Estimates, from a fitted model

# ML-estimated fundamental band gap [eV]; ML-estimated shear modulus [GPa]
Br7KTl2: 2.26 5.2
cubic Zn0.1Hg0.9S (F-43m): 0.91 16
SnS1.9Se0.1: 2.06 21
HoCr0.4Fe0.6O3: 1.89 90
Hf0.03Ti1.97CoO5: 2.04 71
AsSb3Si2Zn2: 1.18 35
Sr0.98BaZnMg0.02N2: 1.59 30
O10Te2Tl6Zn: 2.65 19
B3Ge: 1.98 120
Al4Cd5S7Te4: 2.62 18
GeS2Se2Sr2: 2.65 19
orthorhombic CoNb1.25P0.75O6 (Pbcn): 2.68 56
ZrBr4: 3.69 6.2
Sb0.55P0.45: 0.83 27
Al2Si2O7: 8.30 90
Cs3La0.98Sb1.02Br9: 2.78 7.1